Surrogate-model predictions

At the surrogate HSE06 level, the F_O–Te_O pair in sinoite (N2OSi2) shows a binding energy (positive if they attract) (F_O(-1) + Te_O(-2) → F_O–Te_O(-3)) of -0.11 eV. According to surrogate HSE06, the N_Sb–Sn_Ga pair in cubic GaSb has a binding energy (positive if they attract) (N_Sb(0) + Sn_Ga(+1) + 2 e⁻ → N_Sb–Sn_Ga(-1)) of 0.44 eV. At the ML-estimated HSE06 level, P on Ge's site next to interstitial Be in zinc-blende SiGe (F-43m) (an ordered alloy) shows a binding energy (positive if they attract) (P_Ge(+1) + Be_i(0) → P_Ge–Be_i(+1)) of 0.3 eV. At the ML-estimated HSE06 level, the La_In–Zn_In pair in zinc blende InP shows a binding energy (positive if they attract) (between neutral defects) of 0.08 eV. According to ML-predicted HSE06, N on O's site next to interstitial Li in anatase TiO2 (I41/amd) has a binding energy (positive if they attract) (between neutral defects) of 2.06 eV. According to ML-estimated HSE06, Ag on Al's site next to Ge on Al's site in α-Al2O3 (R-3c) has a binding energy (positive if they attract) (Ag_Al(-2) + Ge_Al(+1) → Ag_Al–Ge_Al(-1)) of 1.13 eV. At the ML-predicted HSE06 level, the As_O–Li_Hf pair in HfO2 (Pca21, No. 29) shows a binding energy (positive if they attract) (As_O(+5) + Li_Hf(-3) → As_O–Li_Hf(+2)) of 5.09 eV. According to surrogate HSE06, Mo on Ga's site next to Sn on Ga's site in zinc-blende GaAs (F-43m) has a binding energy (positive if they attract) (Mo_Ga(0) + Sn_Ga(+1) → Mo_Ga–Sn_Ga(+1)) of 0.05 eV. At the ML-predicted HSE06 level, Fe on Ga's site next to Mo on Ga's site in beta-Ga2O3 (C2/m) shows a binding energy (positive if they attract) (Fe_Ga(0) + Mo_Ga(+3) → Fe_Ga–Mo_Ga(+3)) of -0.03 eV. According to ML-predicted HSE06, the C_N–La_Ga pair in hexagonal GaN has a binding energy (positive if they attract) (C_N(+1) + La_Ga(+1) + h⁺ → C_N–La_Ga(+3)) of 1.32 eV. According to estimated HSE06, the In_La–N_O pair in hexagonal La2O3 has a binding energy (positive if they attract) (In_La(0) + N_O(+5) → In_La–N_O(+5)) of 1.2 eV. According to ML-estimated HSE06, the C_Ge–F_O pair in hexagonal GeO2 has a binding energy (positive if they attract) (C_Ge(0) + F_O(+1) → C_Ge–F_O(+1)) of 1.41 eV. At the surrogate HSE06 level, the Cu_Si–H_i pair in 4H-CSi shows a binding energy (positive if they attract) (Fermi level at the valence band's top) of 1.15 eV. According to ML-predicted HSE06, the Sb_Sn–Ti_Sn pair in rutile O2Sn (P42/mnm, No. 136) has a binding energy (positive if they attract) (between neutral defects) of 0.08 eV. According to ML-HSE06, Mo on B's site next to a vacancy of N in h-BN (P63/mmc) has a binding energy (positive if they attract) (between neutral defects) of 4.83 eV. At the ML-HSE06 level, the Cu_i–O_i pair in diamond cubic Si (Fd-3m, No. 227) shows a binding energy (positive if they attract) (Cu_i(0) + O_i(0) → Cu_i–O_i(0)) of 0.24 eV. At the ML-estimated HSE06 level, the C_O–Y_Sr pair in tetragonal O3SrTi shows a binding energy (positive if they attract) (C_O(0) + Y_Sr(+1) → C_O–Y_Sr(+1)) of 0.14 eV. According to ML-estimated HSE06, S on O's site next to Sb on In's site in bixbyite In2O3 (Ia-3) has a binding energy (positive if they attract) (Fermi level at the host's own trapped hole's level) of -2.95 eV. According to estimated HSE06, the C_O–N_i pair in cubic O3Y2 (Ia-3, No. 206) has a binding energy (positive if they attract) (C_O(0) + N_i(-1) → C_O–N_i(-1)) of 2.64 eV. According to ML-predicted HSE06, the P_Ge–Te_Ge pair in diamond-cubic Ge (Fd-3m, No. 227) has a binding energy (positive if they attract) (between neutral defects) of 0.33 eV. According to surrogate HSE06, the Sc_La–Si_La pair in rhombohedral perovskite AlLaO3 has a binding energy (positive if they attract) (Sc_La(0) + Si_La(-1) → Sc_La–Si_La(-1)) of 0.22 eV. At the surrogate HSE06 level, La on W's site next to a vacancy of W in 2H-WS2 (P63/mmc) shows a binding energy (positive if they attract) (between neutral defects) of 2.59 eV. According to surrogate HSE06, the Mg_Al–Cl_i pair in wurtzite AlN has a binding energy (positive if they attract) (Fermi level at the valence band's top) of 0.78 eV. At the estimated HSE06 level, the Nb_Zr–C_i pair in baddeleyite (O2Zr) shows a binding energy (positive if they attract) (between neutral defects) of 1.11 eV.